Machine-learning estimates, not calculations

Q: What does surrogate HSE give for magnesium diffusing interstitially in tetragonal tin(II) oxide (charge state +2)?
A: The migration barrier is 0.66 eV.

Task: estimate the ML-estimated HSE result for a tin atom occupying a gallium lattice site complexed with a nitrogen interstitial defect in monoclinic gallium sesquioxide.
Answer: binding energy (positive if they attract) (Fermi level at the conduction band's bottom) 0.62 eV

Task: estimate the ML-predicted HSE result for Y on Hf's site next to interstitial O in monoclinic HfO2 (P21/c) (remark: shallow levels aren't counted).
Answer: transition level above valence band (0/-1) 1.21 eV

Q: What does surrogate HSE give for an aluminum atom occupying a hafnium lattice site complexed with a strontium atom occupying a hafnium lattice site in ordered Hf0.5Zr0.5O2 (No. 7) (ordered alloy phase)?
A: The binding energy (positive if they attract) (between neutral defects) is 1.42 eV.

Q: What does ML-estimated HSE give for La on Mo's site next to interstitial F in 2H-MoS2 (P63/mmc) (remark: shallow levels aren't counted)?
A: The transition level above valence band (0/-1) is 0.46 eV.

Q: What does estimated r²SCAN give for molybdenum diffusing interstitially in α-quartz germanium(IV) oxide (charge state +3)?
A: The migration barrier is 1.12 eV.

Task: estimate the surrogate HSE result for an arsenic atom occupying a silicon lattice site complexed with a silicon antisite on the hafnium site in hafnium(IV) silicate (No. 141).
Answer: binding energy (positive if they attract) (As_Si(+1) + Si_Hf(0) → As_Si–Si_Hf(+1)) 0.41 eV

Task: estimate the ML-predicted HSE result for V(O)-mediated C(O) diffusion in θ-aluminum(III) oxide (charge state +2).
Answer: migration barrier 2.76 eV

Task: estimate the ML-HSE result for a chlorine atom occupying a carbon lattice site complexed with a chlorine atom occupying a silicon lattice site in 4H-carborundum.
Answer: binding energy (positive if they attract) (Cl_C(+2) + Cl_Si(+1) → Cl_C–Cl_Si(+3)) 1.76 eV

Task: estimate the ML-HSE result for Y migration by the vacancy mechanism in GaP (F-43m) (zinc-blende, on Ga's site, paired with a vacancy of Ga, charge -3).
Answer: migration barrier 2.35 eV

Q: What does surrogate HSE give for In on Ti's site next to Ta on Ti's site in rutile TiO2 (P42/mnm)?
A: The binding energy (positive if they attract) (Fermi level at the host's own trapped hole's level) is 0 eV.

Task: estimate the surrogate HSE result for Au migration by the interstitial mechanism in BAs (F-43m) (zinc-blende, charge +1).
Answer: migration barrier 1.17 eV

Task: estimate the ML-predicted HSE result for a tungsten atom occupying an indium lattice site complexed with a nickel interstitial defect in zinc-blende indium monophosphide.
Answer: binding energy (positive if they attract) (W_In(+2) + Ni_i(0) → W_In–Ni_i(+2)) 0.17 eV

Task: estimate the estimated HSE result for a barium atom occupying a zirconium lattice site complexed with a magnesium atom occupying a zirconium lattice site in baddeleyite (zirconium(IV) oxide) (remark: shallow levels aren't counted).
Answer: transition level below conduction band (0/-2) 3.81 eV

Task: estimate the ML-estimated HSE result for a silicon antisite on the nitrogen site complexed with an iron interstitial defect in beta-trisilicon tetranitride (No. 176).
Answer: binding energy (positive if they attract) (Si_N(+1) + Fe_i(+2) → Si_N–Fe_i(+3)) 0.24 eV

Task: estimate the surrogate HSE result for a lutetium atom occupying a cerium lattice site complexed with a magnesium atom occupying a cerium lattice site in ceria (ceric oxide).
Answer: binding energy (positive if they attract) (Lu_Ce(-1) + Mg_Ce(0) → Lu_Ce–Mg_Ce(-1)) 0.62 eV

Q: What does estimated r²SCAN give for V(Cu)-mediated Lu(Cu) diffusion in fcc copper?
A: The migration barrier is 0.97 eV.

Q: What does surrogate HSE give for a chromium interstitial defect complexed with a lithium interstitial defect in diamond cubic elemental silicon (remark: shallow levels aren't counted)?
A: The transition level above valence band (+2/+1) is 0.63 eV.

Task: estimate the ML-estimated HSE result for a chlorine atom occupying an oxygen lattice site complexed with a nitrogen interstitial defect in cassiterite (tin(IV) oxide) (remark: shallow levels aren't counted).
Answer: transition level below conduction band (+1/0) 1.19 eV

Task: estimate the surrogate r²SCAN result for iron diffusing interstitially in bixbyite scandium sesquioxide (charge state +2).
Answer: migration barrier 1.39 eV

Q: What does estimated HSE give for a manganese atom occupying a gallium lattice site complexed with a molybdenum atom occupying a gallium lattice site in zinc-blende gallium monoarsenide (No. 216)?
A: The binding energy (positive if they attract) (Mn_Ga(0) + Mo_Ga(+1) → Mn_Ga–Mo_Ga(+1)) is 0.5 eV.

Task: estimate the ML-estimated HSE result for a beryllium atom occupying an indium lattice site complexed with a vanadium interstitial defect in CuAu-type In0.5Ga0.5As (ordered alloy phase) (remark: shallow levels aren't counted).
Answer: transition level above valence band (+2/+1) 0.35 eV

Task: estimate the estimated HSE result for boron at a substitutional site complexed with platinum at a substitutional site in cubic diamond (carbon).
Answer: binding energy (positive if they attract) (B_C(-1) + Pt_C(+2) → B_C–Pt_C(+1)) 3.12 eV

Q: What does surrogate HSE give for a vacancy of N next to interstitial Co in Si2N2O (Cmc21)?
A: The binding energy (positive if they attract) (v_N(+1) + Co_i(+2) → v_N–Co_i(+3)) is -0.95 eV.